Approximate values: calculated results with some random noise added.

The valence band offset (film relative to the substrate) for cubic ZnTe(110)/NaCl-type NaI(100), according to approximate r²SCAN+rVV10 with HSE06 band edges, is 0.8 eV.
Estimated valence band offset (film relative to the substrate) for P63/mmc BN(0001) on P63/mmc Zr2N2S(0001) (approximate r²SCAN+rVV10 with HSE06 band edges): about -0.43 eV.
Going by approximate r²SCAN+rVV10 with HSE06 band edges, the valence band offset (film relative to the substrate) for P63mc ZnS(10-10) on Pc Ag2ZnSiS4(010) should be 0.1 eV.
The value we adopt for the approximate r²SCAN+rVV10 with HSE06 band edges valence band offset (film relative to the substrate) of tetragonal CaO2(001)/orthorhombic TlF(100) is -0.38 eV.
The approximate r²SCAN+rVV10 with HSE06 band edges result for the valence band offset (film relative to the substrate) of trigonal Te(10-10)/monoclinic As2Te3(201) is about 0.82 eV.
The approximate r²SCAN+rVV10 with HSE06 band edges result for the valence band offset (film relative to the substrate) of orthorhombic Ca2Sn(100)/hexagonal GaN(10-10) is 2.82 eV.
Applied to tetragonal SrHCl(001)/ilmenite-type CaSnO3(01-12), approximate r²SCAN+rVV10 with HSE06 band edges gives the valence band offset (film relative to the substrate) as about 1.23 eV.
In approximate r²SCAN+rVV10 with HSE06 band edges, the valence band offset (film relative to the substrate) associated with orthorhombic Cu3AsS4(110)/4H SiC(10-10) is about 0.81 eV.
Applied to R-3m KBiS2(11-20) on P212121 Ag2SiO3(001), approximate r²SCAN+rVV10 with HSE06 band edges gives the valence band offset (film relative to the substrate) as -0.05 eV.
The approximate r²SCAN+rVV10 with HSE06 band edges prediction for the valence band offset (film relative to the substrate) of P42/mnm MgF2(101) on Pnma BaCO3(100) is about -2.59 eV.
System: monoclinic TiS3(001)/anti-K2NiF4-type Ca4Bi2O(001); functional: approximate r²SCAN+rVV10 with HSE06 band edges; valence band offset (film relative to the substrate): -1.6 eV.
Entry for trigonal Se(10-10)/orthorhombic BaPdS2(010): approximate r²SCAN+rVV10 with HSE06 band edges valence band offset (film relative to the substrate) = -0.25 eV.
